Surrogate-model predictions

According to estimated DFT-HSE06, the S(Si)–Cr(i) pair in silicon-I has a pairing energy (energy released on pairing) for (S(Si)-Cr(i))^{•} formed from S(Si)^{×} + Cr(i)^{•} of 1.23 eV.

At the ML-predicted DFT-HSE06 level, the N(O)–Fe(i) pair in theta-aluminum oxide (remark: shallow levels aren't counted) shows a (0/1-) level relative to the valence band maximum of 5.3 eV.